A fitted model's guesses for possibly hypothetical materials (not first-principles results).

Formula; Theory; Remark; Conduction-edge offset (barrier for electrons) [eV]
amorphous Yb0.7Hf0.3O1.65 on 4H-SiC; ML-r²SCAN with hybrid band edges; "a learned potential made the glass; this method failed a lab check"; 0.5